These calculated values have been blurred a little, so none is exact.

If you need the metastable (+2/+1) defect level above the top of the valence band for substitutional O on the P site paired with substitutional O on the P site in indium monophosphide, approximate HSE06 gives 0.85 eV.
Here the metastable (+1/0) defect level above the top of the valence band for interstitial H in rhombohedral lanthanum aluminium oxide (R-3c, No. 167) is given by approximate r²SCAN as 4.90 eV.
The metastable (+1/0) defect level above the top of the valence band obtained with approximate r²SCAN for substitutional C on the As site paired with an As monovacancy in gallium monoarsenide is about -0.05 eV.
With the approximate r²SCAN functional, the metastable (-1/-2) defect level above the top of the valence band for substitutional C on the O site paired with substitutional Sc on the Hf site in ordered Hf0.5Zr0.5O2 (Pc, No. 7, an ordered alloy) works out to 2.60 eV.
Property: metastable (-1/-2) defect level above the top of the valence band; system: N on S's site next to N on S's site in 2H-MoS2 (P63/mmc) (remark: N_S–N_S(-2) has its parts in two layers); approximate HSE06 value: about 0.53 eV.
Q: What is the approximate r²SCAN metastable (+4/+3) defect level above the top of the valence band for substitutional N on the O site paired with interstitial H in beta-gallium sesquioxide (C2/m, No. 12)? A: -0.44 eV.
Result for an oxygen divacancy in zircon-type hafnium(IV) silicate, approximate HSE06 level, metastable (+3/+2) defect level above the top of the valence band: 2.5 eV.
Applied to substitutional Cl on the O site paired with an O self-interstitial in monoclinic zirconium(IV) oxide, approximate r²SCAN gives the metastable (+2/+1) defect level above the top of the valence band as about 0.0 eV.
In this work, the metastable (+2/+1) defect level above the top of the valence band for substitutional N on the O site paired with substitutional Si on the Ge site in rutile germanium(IV) oxide (P4_2/mnm, No. 136) at the approximate r²SCAN level is -0.30 eV.
Approximate r²SCAN metastable (+2/+1) defect level above the top of the valence band for substitutional P on the Si site paired with a N monovacancy in β-trisilicon tetranitride (P6_3/m, No. 176) (remark: P_Si–v_N can rearrange into a lower defect): about 1.01 eV.
Evaluating the metastable (0/-1) defect level above the top of the valence band for substitutional Mg on the Hf site paired with substitutional Ti on the Hf site in monoclinic hafnium(IV) oxide with approximate HSE06 gives 2.3 eV.
Here the metastable (-1/-2) defect level above the top of the valence band for substitutional C on the Al site paired with substitutional C on the Al site in alpha-aluminum(III) oxide is given by approximate HSE06 as about 4.60 eV.
Checked the approximate HSE06 metastable (+1/0) defect level above the top of the valence band for B on Be's site in wurtzite BeO (P63mc) and got 8.1 eV.
Checked the approximate r²SCAN metastable (+2/+1) defect level above the top of the valence band for substitutional S on the P site paired with substitutional Sn on the In site in indium monophosphide and got about 0.5 eV.
Method: approximate r²SCAN; property: metastable (0/-1) defect level above the top of the valence band; structure: substitutional W on the Hf site paired with a Hf monovacancy in monoclinic hafnium(IV) oxide (remark: the host may rearrange around W_Hf–v_Hf(0); W_Hf–v_Hf can rearrange into a lower defect); value: about -0.1 eV.
